## CoMg3 (I4/mmm)
ML-r2SCAN results
Drude plasma energy ħΩ_p: 3.5 eV

## tetragonal La₂NbO₅ (I4/m, #87)
ML-r2SCAN results
hole mass: 5 m_e

## monoclinic Hf₂TiSnO₈ (010) surface (P2, #3)
ML-r2SCAN results
surface energy γ: 1.5 J m⁻²

## Na2Ti2S5 (C2/m), (111) surface
ML-r2SCAN results
surface energy γ: 0.3 J m⁻²

## Ba6Ti3Si3As4P8 (P-1), (001) surface
ML-r2SCAN results
ionization potential (IP): 3.5 eV

## Rb4VTe4 (P42/nmc)
ML-r²SCAN+rVV10 results
remark: without LO-TO splitting
maximum zone-center phonon frequency (no LO-TO splitting): 265 cm⁻¹

## rhombohedral LiNbVB₆W₉ (R-3m, #166)
ML-r2SCAN results
compression modulus: 286 GPa

## tetragonal Bi₂PdO₄ (114) surface (I4cm, #108)
ML-r2SCAN results
E_vac − EF: 4.4 eV

## tetragonal NaCd₂AlS₄ (I-42m, #121)
ML-r2SCAN results
hole mass: 1.3 m_e

## tetragonal Ag₆GeO₄(SeO₄) (I4₁/amd, #141), (101)-oriented surface
ML-r2SCAN results
ionization potential (IP): 5.9 eV

## Sr₂Ta₂O₇(010) [Cmcm]/CuBSe₂(110) [I-42d] interface, coincidence cell 2
ML-r²SCAN+rVV10 results
remark: this method failed a lab check
ideal work of separation (W_sep): 0.4 J m⁻²

## Ag2GeSnS4 (Pc), Ge on Sn's site
ML-r²SCAN+rVV10 with HSE06 band edges results
remark: further charges may be stable
(0/-1) thermodynamic transition level above the valence band edge: 1.7 eV

## Zr4CuSi4 (C2/m), (20-1) surface
ML-r2SCAN results
surface energy γ: 1.9 J m⁻²

## tetragonal TiTaVB (P4mm, #99)
ML-r2SCAN results
E_f: -0.4 eV/atom

## IrO₂(100) with a NiAl(110) overlayer
ML-r²SCAN+rVV10 results
remark: this method failed a lab check
separation work: 3.5 J m⁻²

## monoclinic Cu₅Al₅SiO₁₂ (Pm, #6)
ML-r²SCAN+U results
hole mass: 4 m_e

## monoclinic Sr₂AgWO₆ (P2₁/c, #14)
ML-r2SCAN results
E_f: -2.3 eV/atom

## a-Ta₂O₅–Nb₂O₅–Al₂O₃ (51 mol% Ta₂O₅, 30 mol% Nb₂O₅, 19 mol% Al₂O₃)
ML-r²SCAN+rVV10 results
remark: a learned potential made the glass
density (d): 5.8 g/cm^3

## rhombohedral B₁₃N₂, neutral nitrogen vacancy, nitrogen-rich environment
ML-r2SCAN results
defect formation energy: 4.3 eV

## tetragonal yttrium fluoroselenide (YSeF) (P4/nmm, #129), (001)-oriented surface, from the bulk band edges
ML-r2SCAN results
ionization potential (IP): 6.6 eV

## orthorhombic CrFe₆Ni₄Pd₁₀ (Pbam, #55)
ML-r2SCAN results
estimated band gap: 0.0 eV

## rhombohedral Na₂HfTeO₆ (R-3, #148)
ML-HSE06 results
G: 94 GPa

## orthorhombic Sm₃Ru (Pnma, #62), neutral samarium vacancy, samarium-rich environment
ML-r2SCAN results
defect formation energy: 2.2 eV

## monoclinic BaSrLa₂Se₄ (P2/m, #10)
ML-r²SCAN+rVV10 results
compression modulus: 58 GPa

## orthorhombic AgTeBiO₄ (Imma, #74)
ML-r2SCAN results
E_f: -0.9 eV/atom

## VP/H-terminated diamond(001) interface
ML-r²SCAN with HSE06 band edges results
remark: this method failed a lab check
electron Schottky barrier: 4.9 eV

## NbRh3 on Si(001), with segregated Ge
ML-r2SCAN results
interfacial energy: -0.6 J m⁻²

## tetragonal Ta₁₂C₂Se₅S₁₀N (P-4m2, #115)
ML-r²SCAN+rVV10 results
Drude plasma energy ħΩ_p: 2.1 eV

## a-Al₂O₃–La₂O₃–SiO₂–Ta₂O₅ (32.8 mol% Al₂O₃, 26.9 mol% La₂O₃, 31.9 mol% SiO₂, 8.4 mol% Ta₂O₅)
ML-HSE06 results
remark: a learned potential made the glass
estimated band gap including tail states: 5.5 eV

## orthorhombic Zr₆C₄Sb (Cmcm, #63), neutral antimony vacancy, antimony-rich environment
ML-PBEsol results
defect formation energy: 3.1 eV

## monoclinic Ra₃Y₂(SO₄)(OH)₂F₈·2H₂O (C2/c, #15)
ML-r2SCAN results
electron band mass: 0.5 m_e

## orthorhombic TiRhO₂F₅ (Pmn2₁, #31)
ML-r2SCAN results
E_f: -2.4 eV/atom